Machine-learning estimates, not calculations

At the surrogate r2SCAN+rVV10 level, P4/nmm ThOS(001) on P-4m2 AlInP2(100) [zincblende (110)] shows an interface separation energy of 0.85 J/m^2.